Estimated by a model fitted to DFT

crystal  theory  remark  work of separation [J/m²]
cubic TaC(100)/tetragonal TaO<sub>2</sub>(100) interface  ML-estimated r²SCAN+rVV10  -  0.91
orthorhombic Bi<sub>2</sub>SiO<sub>5</sub>(100)/pyrochlore Ca<sub>2</sub>Ta<sub>2</sub>O<sub>7</sub>(100) interface  ML-estimated r²SCAN+rVV10  -  2.17
C15 YPt<sub>2</sub>(111)/cubic LaRh<sub>2</sub>(111) interface  ML-estimated r²SCAN+rVV10  -  3.9
P4/nmm HfSiS(001) on Fm-3m LaBi(100)  ML-estimated r²SCAN+rVV10  -  0.49
FeB-type ZrGe(010)/fcc Ni(111) interface  ML-estimated r²SCAN+rVV10  -  3.7
Pm-3m ZrRh3(100) on P63/mmc Hf(0001)  ML-estimated r²SCAN+rVV10  -  6.15
C2/m TaSb2(10-1) on Fm-3m Cu(100)  ML-estimated r²SCAN+rVV10  -  1.74
P4/mbm Nb3B2(111) on P-3m1 Ag2BaS2(10-11)  ML-estimated r²SCAN+rVV10  this method failed a lab check: work of separation  1.97